Surrogate-model predictions

Cu$_3$Au (111) grown on MgBe$_2$N$_2$ (0001); ML-predicted r2SCAN+rVV10 (remark: this method failed a lab check: work of separation); ideal work of separation (W$_{sep}$) 0.98 J m-2
Fm-3m TiN(100) on Pm-3m LaMg(100); ML-predicted r2SCAN+rVV10; ideal work of separation (W$_{sep}$) 1.43 J m-2
Rh (100) grown on YF$_3$ (010); ML-predicted r2SCAN+rVV10 (remark: this method failed a lab check: work of separation); ideal work of separation (W$_{sep}$) 0.52 J m-2
Pm-3m NbRh3(110) on R-3m CuAlO2(01-12); ML-predicted r2SCAN+rVV10 (remark: this method failed a lab check: work of separation); ideal work of separation (W$_{sep}$) 1.59 J m-2